# Surrogate-model predictions for possibly hypothetical materials

## Hf₂Pd/α-Ga₂O₃(0001)
ML-DFT-r2SCAN results
interface energy: -4.1 J m⁻²

## PtGe on AlGaAs2(001)
ML-DFT-r2SCAN results
interface energy: 0.7 J m⁻²

## V₃Si/Ga₂AsP(110)
ML-DFT-r2SCAN results
interface energy: 0.8 J m⁻²

## CuSe₂/GaN(10-10)
ML-DFT-r2SCAN results
interface energy: 1.3 J m⁻²

## Ni₄B₃/3C-SiC(001)
ML-DFT-r2SCAN results
interface energy: 1.5 J m⁻²

## ZrIr2 on InAs(110)
ML-DFT-r2SCAN results
interface energy: 0.8 J m⁻²

## La on c-BN(001)
ML-DFT-r2SCAN results
interface energy: 1.9 J m⁻²

## ErSi/Ga₂AsSb(001)
ML-DFT-r2SCAN results
interface energy: -0.1 J m⁻²

## TaSi₂/c-BN(110)
ML-DFT-r2SCAN results
interface energy: 4.0 J m⁻²

## Sc₅Pb₃/AlAs(110)
ML-DFT-r2SCAN results
interface energy: -0.4 J m⁻²

## Pd₂Si/InAlP₂(001)
ML-DFT-r2SCAN results
interface energy: 1.0 J m⁻²

## Ni2Ge on InAlP2(110)
ML-DFT-r2SCAN results
interface energy: 0.9 J m⁻²

## Zr2Si on 4H-SiC(0001)
ML-DFT-r2SCAN results
interface energy: 1.6 J m⁻²

## Pd₃P/4H-SiC(000-1)
ML-DFT-r2SCAN results
interface energy: 1.1 J m⁻²

## C₄₉-TiSi₂/AlN(10-10)
ML-DFT-r2SCAN results
interface energy: 2.1 J m⁻²

## ErGa₃/AlGaN₂(0001)
ML-DFT-r2SCAN results
interface energy: 0.8 J m⁻²

## HfOs on GaN(000-1)
ML-DFT-r2SCAN results
interface energy: 1.8 J m⁻²

## VB₂/InAlP₂(001)
ML-DFT-r2SCAN results
interface energy: 1.5 J m⁻²

## ErZn12 on ZnSe(110)
ML-DFT-r2SCAN results
interface energy: 0.6 J m⁻²

## TiAl₃/ZnS(001)
ML-DFT-r2SCAN results
interface energy: 0.7 J m⁻²

## ZrNi₃/GaN(000-1)
ML-DFT-r2SCAN results
interface energy: 1.4 J m⁻²

## NiAs/GaN(0001)
ML-DFT-r2SCAN results
interface energy: 1.5 J m⁻²

## TiCu/6H-SiC(0001)
ML-DFT-r2SCAN results
interface energy: 1.1 J m⁻²

## Pt₃Si/diamond(001)
ML-DFT-r2SCAN results
interface energy: 3.8 J m⁻²